Estimated by a model fitted to DFT

With estimated HSE06, we obtain for fluorine on the oxygen site paired with sodium on the aluminum site in α-aluminum(III) oxide (R-3c) a binding energy of the complex for neutral pair from neutral constituents (positive if bound) of 8.13 eV.